The following values are all machine-learning estimates of the named functional's results, rather than calculations or measurements. Some random noise has been added.

If ML-HSE is used for In on Ge's site next to interstitial Cl in diamond-cubic Ge (Fd-3m), the resulting pairing energy (positive = bound) for neutral defects is 0.98 eV.
This section concerns the vacancy-C pair (V(Si)–C(i)) in zinc blende GeSi (F-43m, ordered alloy phase), whose binding energy (positive if they attract) (between neutral defects) in ML-HSE is 3.5 eV.
For the defect in α-germanium made by adding interstitial Ni to a monovacancy with three Te substituted in its first shell (remark: all defects neutral), we find the ML-HSE stepwise interstitial binding energy to be 1.2 eV.
Modelling Mg on Si's site next to S on Si's site in zinc-blende SiGe (F-43m, an ordered alloy) with ML-HSE, one finds that the binding energy (positive if they attract) (between neutral defects) is 1.72 eV.
